A fitted model's guesses

Within ML-r²SCAN+rVV10 with HSE06 band edges, a tetragonal ZnSnP2(100)/tetragonal AlGaAs2(001) [zincblende (100)] heterostructure is found to have an Ev(ZnSnP2) - Ev(AlGaAs2) of -0.11 eV.
A Sm-for-Ta substitution in Bi2 O9 Sr1 Ta2 (No. 36) (optimal growth conditions for forming the defect) was studied in ML-r²SCAN with HSE06 band edges (remark: further charges may be stable), where its defect formation energy with EF halfway between the VBM and CBM equals 1.55 eV.
The (11-1) surface of Na5Li5Hf3C2O15 (C2/c) was studied in ML-r2SCAN, where its E_surf equals 0.79 J/m².
AgSc5Se8 (F-43m) was studied in ML-r2SCAN, where its ε_inf equals 7.58.
β-Al0.75In0.25GaO3/β-Al0.75Ga1.25O3, strained to β-In0.25Ga1.75O3 (010) was studied in an ML model of a dielectric-dependent hybrid + SOC (remark: this method failed a lab check), where its Ec(β-Al0.75Ga1.25O3) - Ec(β-Al0.75In0.25GaO3) equals 0.21 eV.
a cubic SrO(100)/tetragonal PtS(112) heterostructure was studied in ML-r²SCAN+rVV10 with HSE06 band edges, where its Ev(SrO) - Ev(PtS) equals -1.47 eV.
Within an ML model of a dielectric-dependent hybrid + SOC, β-AlIn0.25Ga0.75O3/β-AlGaO3, strained to β-Al0.75In0.25GaO3 (−201) (remark: this method failed a lab check) is found to have an Ev(β-AlIn0.25Ga0.75O3) - Ev(β-AlGaO3) of 0.14 eV.
Fr9Sr3CdAt3O7 (P21/m) was studied in ML-HSE06, where its predicted electronic band gap equals 2.45 eV.